amorphous SiO2/HfO2 with an oxide layer of 50% Na and 50% Y was studied in ML-r²SCAN (remark: a learned potential made the glass; this method failed a lab check; the HfO2 is largely crystalline), where its threshold voltage shift equals -1.096 V.